{"formula": "Na2Mo3Se4", "sg": "R-3", "xc": "ML-DFT-HSE06", "estimated band gap [eV]": 1.65}
{"formula": "ordered NaInTe0.5S1.5", "sg": "R-3", "xc": "ML-DFT-HSE06", "estimated band gap [eV]": 2.38}